Estimates, from a fitted model

# ML-estimated atomic volume [Å³]
RbFeBP2AgO9: 12.85
RbLi₃Sb₆Se₁₇: 27.4
Li₅Pb₂BrO₉: 11.95
Sn₀.₆Ge₀.₄SiS₃: 23.3
SrGd₂NiO₅: 13.42
LiZrAsO₅: 12.56
CdBiMo₂O₈: 13.73
CoNH₄F₄ (No. 135): 9.04